# ML estimates for known or invented materials (not calculations)

* P-43m Cu3TaSe4(100) on P21/c HfO2(10-1): ML-r²SCAN+rVV10 (remark: this method failed a lab check) work of separation 0.89 J m⁻²